ML estimates for possibly hypothetical materials (not calculations)

Q: What does ML-r2SCAN+rVV10 give for W (111) (Pm3̄n)/CaSb₂O₆ (101̄1) (P3̄1m), fit 3 (remark: this method failed a lab check)?
A: The work of separation is 3.62 J/m².